YRh4Sn3 (R-3m) was studied in ML-DFT-r2SCAN, where its cohesive energy including spin-orbit coupling equals 4.89 eV/atom. Within ML-DFT-r2SCAN, YFeMg11 (C2/m) is found to have a cohesive energy including spin-orbit coupling of 2.10 eV/atom. Ta8InTe (I4mm) was studied in ML-r2SCAN+rVV10, where its cohesive energy including spin-orbit coupling equals 6.73 eV/atom. Ta4Ru5Zn (P4/mmm) was studied in ML-DFT-r2SCAN, where its cohesive energy including spin-orbit coupling equals 6.61 eV/atom.